{"compound": "MgZnSnO4", "space_group": "Imma", "method": "ML-r2SCAN with spin–orbit coupling", "spin splitting ΔCB [meV]": 0.0}
{"compound": "LiAlTeSe", "space_group": "Cc, monoclinic", "system": "vacant Te site (Va_Te)", "method": "ML-r2SCAN+rVV10 with HSE06 band edges", "remark": "further charges may be stable", "Ec − ε(0/-) [eV]": 0.77}